Task: estimate the ML-r2SCAN result for the (0001) surface of Tc3Mo2Si3 [P63/mcm].
Answer: specific surface energy 2.30 J m⁻²

Task: estimate the ML-r2SCAN result for a Mo3Y/a-HfO2 gate stack (remark: a learned potential made the glass; this method failed a lab check).
Answer: effective metal work function 3.39 eV

Q: What does ML-DD-r2SCANH with spin-orbit coupling give for LuBi3O4Cl4 [C2]?
A: The predicted bandgap energy is 4.03 eV.

Task: estimate the ML-HSE06 result for monoclinic MoN4Sr3 (110) [C2/c, no. 15] (from the bulk band edges).
Answer: ionization potential (IP) 3.96 eV

Q: What does ML-r2SCAN give for cubic CaGaPdY (110) [F-43m, no. 216]?
A: The specific surface energy is 0.87 J m⁻².

Task: estimate the ML-r2SCAN result for orthorhombic BaCr2Ga10GeTi [Imm2, no. 44].
Answer: ΔEf -0.21 eV per atom

Q: What does ML-r2SCAN give for cubic Mg6O5Te5Zn4 [P4_332, no. 212]?
A: The ΔEf is -1.61 eV per atom.

Q: What does ML-r2SCAN give for monoclinic BaO3PdSr (112) [C2/m, no. 12]?
A: The ionization potential (IP) is 3.77 eV.

Task: estimate the ML-r2SCAN+rVV10 result for amorphous Al68Si15B12Sr5 oxide (remark: a learned potential made the glass).
Answer: energy of formation ΔEf -3.10 eV per atom

Q: What does ML-r2SCAN+rVV10 with HSE06 band edges give for Sb(0001) bonded to KMgF3(110)?
A: The φBn is 3.88 eV.

Task: estimate the ML-r2SCAN+rVV10 with HSE06 band edges result for Pd(111) on Al-ended LiAlO2(101) (γ-LiAlO2 structure).
Answer: φBn 3.74 eV

Task: estimate the ML-r2SCAN result for the (100) surface of Zr2GaSb [Pmmm].
Answer: specific surface energy 1.07 J m⁻²